Learned estimates of DFT results for real and hypothetical materials (not calculations):

orthorhombic Bi4Ba3 (Cmcm) | ML-r²SCAN+rVV10 | interband ε2 (2 eV) 17.2